Learned estimates of DFT results (not calculations).

[ML-HSE06 with spin–orbit coupling] SiGe (Ge fraction 0.90625)/Al0.1875Ga0.8125As0.625P0.375 interface on GaAs(110) (remark: this method failed a lab check): valence band offset Ev(first layer) − Ev(second layer) = 0.78 eV
[ML-r2SCAN+rVV10] amorphous Al2O3-SiO2 (molar ratio 60:40) (remark: a learned potential made the glass): ΔE_form = -3.13 eV atom⁻¹
[ML-r2SCAN with HSE06 band edges] interface between Ti2Pd and InGaP2(110) (remark: this method failed a lab check): electron barrier height = 0.75 eV
[ML-HSE06] RbSbH2Cl8 in P-1, no. 2, Sb self-interstitial (remark: further charges may be stable): (1+/0) donor level above the valence band = 2.14 eV
[ML-r2SCAN] Cr2PdPt9 in P4/mmm: plasma energy ħω_p = 4.61 eV
[ML-r2SCAN] crystalline Ti3TaC4 gate electrode on amorphous Al2O3 (remark: a learned potential made the glass; this method failed a lab check): effective work function (EWF) = 4.28 eV
[ML-HSE06 with spin–orbit coupling] GaSb/GaAs interface on AlAs0.875Sb0.125(001) (remark: this method failed a lab check): conduction band offset Ec(second layer) − Ec(first layer) = -0.35 eV
[ML-r2SCAN] Sc2Ge2O7 (001) in C2/m, no. 12, from the bulk band edges: ionization energy = 8.19 eV